Estimated by a model fitted to DFT

Q: What does ML-predicted r²SCAN+rVV10 give for the tetragonal Zr₅Te₄ (100)/marcasite-type NiSb₂ (010) interface?
A: The work of separation is 1.14 J/m².